Estimates for ideal, clean interfaces

Q: What does estimated r²SCAN+rVV10 give for a film of Pnma IrGe (001) on Pbcm PbO (100) (remark: this method failed a lab check: work of separation)?
A: The work of separation W$_{sep}$ is 0.53 J/m^2.

Task: estimate the estimated r²SCAN+rVV10 result for a film of Pm$\bar{3}$m AuZn (111) on P3$_{1}$21 Se (10$\bar{1}$0) (remark: this method failed a lab check: work of separation).
Answer: work of separation W$_{sep}$ 1.02 J/m^2

Task: estimate the estimated r²SCAN+rVV10 result for a film of I4/mmm Y$_{2}$BiO$_{2}$ (101) on Pnma GaO$_{2}$H (100) (remark: this method failed a lab check: work of separation).
Answer: work of separation W$_{sep}$ 1.02 J/m^2

Q: What does estimated r²SCAN+rVV10 give for a film of I4/mmm NbPd$_{3}$ (112) on Pm$\bar{3}$m Ni$_{3}$Si (111)?
A: The work of separation W$_{sep}$ is 3.98 J/m^2.

Q: What does estimated r²SCAN+rVV10 give for a film of Im$\bar{3}$m Nb (111) on Pnma SnSe (100) (remark: this method failed a lab check: work of separation)?
A: The work of separation W$_{sep}$ is 2.66 J/m^2.

Task: estimate the estimated r²SCAN+rVV10 result for a film of Cmcm Y$_{3}$Ge$_{4}$ (001) on Fd$\bar{3}$m Si (110) (remark: this method failed a lab check: work of separation).
Answer: work of separation W$_{sep}$ 1.88 J/m^2

Task: estimate the estimated r²SCAN+rVV10 result for Pm-3m NiAl(110) on Fm-3m BaO(100) (remark: this method failed a lab check: work of separation).
Answer: work of separation W$_{sep}$ 0.98 J/m^2

Q: What does estimated r²SCAN+rVV10 give for a film of Fm$\bar{3}$m InTe (111) on Pa$\bar{3}$ PdSb$_{2}$ (111)?
A: The work of separation W$_{sep}$ is 1.77 J/m^2.

Task: estimate the estimated r²SCAN+rVV10 result for a film of Cmmm BiTi$_{8}$O$_{7}$ (010) on R$\bar{3}$m LiPb (01$\bar{1}$2).
Answer: work of separation W$_{sep}$ 0.88 J/m^2

Q: What does estimated r²SCAN+rVV10 give for a film of Pm$\bar{3}$m ThTe (111) on Cmce CoGe$_{2}$ (110)?
A: The work of separation W$_{sep}$ is 3.04 J/m^2.

Q: What does estimated r²SCAN+rVV10 give for a film of Pnnm Zr$_{2}$Se (100) on Fm$\bar{3}$m ZrB$_{12}$ (110)?
A: The work of separation W$_{sep}$ is 2.76 J/m^2.

Q: What does estimated r²SCAN+rVV10 give for a film of Im$\bar{3}$m Li (110) on Fddd RuGa$_{2}$ (001) (remark: this method failed a lab check: work of separation)?
A: The work of separation W$_{sep}$ is 2.26 J/m^2.

Task: estimate the estimated r²SCAN+rVV10 result for a film of Fm$\bar{3}$m Pt (111) on Cmcm LaRh (111).
Answer: work of separation W$_{sep}$ 3.68 J/m^2

Q: What does estimated r²SCAN+rVV10 give for a film of P6$_{3}$/mmc Tm (0001) on Pm$\bar{3}$m CsBr (100) (remark: this method failed a lab check: work of separation)?
A: The work of separation W$_{sep}$ is 0.59 J/m^2.

Task: estimate the estimated r²SCAN+rVV10 result for a film of Pm$\bar{3}$n Nb$_{3}$Pt (111) on Pm$\bar{3}$n Nb$_{3}$Au (111).
Answer: work of separation W$_{sep}$ 5.08 J/m^2

Task: estimate the estimated r²SCAN+rVV10 result for a film of P6/mmm TaB$_{2}$ (10$\bar{1}$1) on P$\bar{3}$m1 Ti$_{2}$O (0001).
Answer: work of separation W$_{sep}$ 4.92 J/m^2

Task: estimate the estimated r²SCAN+rVV10 result for a film of P$\bar{3}$1m Ta$_{2}$N (0001) on P6$_{3}$/mmc AlTi$_{4}$N$_{3}$ (0001).
Answer: work of separation W$_{sep}$ 6.74 J/m^2

Q: What does estimated r²SCAN+rVV10 give for a film of Pnma Ir$_{3}$Si$_{4}$ (100) on I4/mcm Ir$_{3}$Si (001)?
A: The work of separation W$_{sep}$ is 4.65 J/m^2.

Q: What does estimated r²SCAN+rVV10 give for Ca (001) on Pd$_{2}$Si (10$\bar{1}$1) (Fe2P type) (remark: this method has passed no lab check, and failed one on pairs that react)?
A: The work of separation W$_{sep}$ is 2.61 J/m^2.

Q: What does estimated r²SCAN+rVV10 give for Ti (0001) on Ca-terminated CaSnO$_{3}$ (010) (orthorhombic perovskite type) (remark: this method failed a lab check: a work of adhesion's change between two substrates)?
A: The work of separation W$_{sep}$ is 2.09 J/m^2.

Q: What does estimated r²SCAN+rVV10 give for Fd-3m NdMg2(110) on R-3m RbDyO2(0001) (remark: this method failed a lab check: work of separation)?
A: The work of separation W$_{sep}$ is 0.29 J/m^2.

Task: estimate the estimated r²SCAN+rVV10 result for a film of P6$_{3}$/mmc Ta$_{2}$GaC (0001) on Pm$\bar{3}$m TmAu (111).
Answer: work of separation W$_{sep}$ 3.29 J/m^2

Task: estimate the estimated r²SCAN+rVV10 result for a film of P6/mmm NbAu$_{2}$ (10$\bar{1}$1) on P6$_{3}$mc GaN (10$\bar{1}$0) (remark: this method failed a lab check: work of separation).
Answer: work of separation W$_{sep}$ 2.21 J/m^2

Q: What does estimated r²SCAN+rVV10 give for a film of P6$_{3}$/mmc Ru (0001) on P4/mmm FePd (101)?
A: The work of separation W$_{sep}$ is 4.67 J/m^2.

Q: What does estimated r²SCAN+rVV10 give for a film of F$\bar{4}$3m AlP (100) on Pnma TaVO$_{5}$ (100)?
A: The work of separation W$_{sep}$ is 1.28 J/m^2.

Q: What does estimated r²SCAN+rVV10 give for R3c ZnSnO3(11-20) on P21/c LaTaO4(001)?
A: The work of separation W$_{sep}$ is 1.74 J/m^2.

Task: estimate the estimated r²SCAN+rVV10 result for La (111) on WSi$_{2}$ (110) (molybdenum disilicide type) (remark: this method has passed no lab check, and failed one on pairs that react).
Answer: work of separation W$_{sep}$ 2.85 J/m^2

Q: What does estimated r²SCAN+rVV10 give for Pm-3m CoGa(111) on R32 Ni3Se2(10-11)?
A: The work of separation W$_{sep}$ is 2.14 J/m^2.

Q: What does estimated r²SCAN+rVV10 give for a film of Fm$\bar{3}$m Ir (110) on P6$_{3}$mc MoN (10$\bar{1}$1)?
A: The work of separation W$_{sep}$ is 4.34 J/m^2.

Q: What does estimated r²SCAN+rVV10 give for a film of Fm$\bar{3}$m Au (110) on R$\bar{3}$m RbDyO$_{2}$ (10$\bar{1}$4) (remark: this method failed a lab check: work of separation)?
A: The work of separation W$_{sep}$ is 0.9 J/m^2.

Q: What does estimated r²SCAN+rVV10 give for a film of I4/mcm Ta$_{2}$Si (112) on R$\bar{3}$c InF$_{3}$ (0001) (remark: this method failed a lab check: work of separation)?
A: The work of separation W$_{sep}$ is 2.24 J/m^2.

Q: What does estimated r²SCAN+rVV10 give for a film of I4$_{1}$/amd Sn (101) on Cmcm ScSi (111)?
A: The work of separation W$_{sep}$ is 1.51 J/m^2.